Estimates, from a fitted model

For each compound: ML-estimated lattice constant [angstroms]; ML-estimated formation energy [eV/atom]; ML-estimated thermal conductivity [W/(cm K)]
NaBa4Mo3O12 (P6_3mc, hexagonal) | 6.7 -2.70 0.014
SrMnF6 (Fm-3m, cubic) | 8.2 -3.18 0.022
ScOH (P4_12_12, tetragonal) | 4.35 -2.44 0.074
Ni5As3 (P6_3/mcm, hexagonal) | 6.5 -0.32 0.11
Te4Ru2As5 (P-3m1, trigonal) | 7.0 -0.28 0.036
LiAlP2H2O6 (I-42d, tetragonal) | 9.0 -2.28 0.028
BaFe0.02Co1.98Ga9 (P6/mmm, hexagonal) | 7.4 -0.33 0.28
ONi4Cu (F-43m) | 4.60 -0.34 0.39
Er3Cd8Pd4 (Fm-3m, cubic) | 8.7 -0.55 0.27
CaZn2Bi2 (P-3m1, trigonal) | 4.56 -0.41 0.021
LiNiP (P4/nmm, tetragonal) | 3.99 -0.68 0.18
Na3VP3CO9 (P2_13, cubic) | 11.0 -2.29 0.021
Gd0.49Ce0.51Ni3 (P6_3/mmc, hexagonal) | 4.93 -0.36 0.078